Estimates, from a fitted model

Meanwhile, the ML-estimated volume modulus of Ti1.04Zn1.344Ni0.576O4 is 231 GPa.

Meanwhile, the ML-estimated lattice constant of Ag0.95Sb0.05 (P6_3/mmc, no. 194) is 5.74 ångströms.

Meanwhile, the ML-estimated highest phonon frequency of Ba2PdC2 is 1200 cm^-1.

Meanwhile, the ML-estimated total thermal conductivity of Pr3Sc5O12 is 7.3 W/m·K.

Meanwhile, the ML-estimated total thermal conductivity of CsCoI3 is 0.74 W/m·K.

Meanwhile, the ML-estimated forbidden gap of Rb2ZrI4Br2 is 2.3 electron-volts.

Meanwhile, the ML-estimated hardness H of Ta7Al6 is 10.6 GPa.

Meanwhile, the ML-estimated atomic volume Ω of Li3FeSe3 is 19.5 Å³/atom.